Estimated by a model fitted to DFT

1. 4H-SiC, complex of palladium substituting for carbon and substitutional sulfur on the carbon sublattice: surrogate HSE06 charge-conserving binding energy for Pd_C(-1) + S_C(+1) → Pd_C–S_C(0) 1.62 eV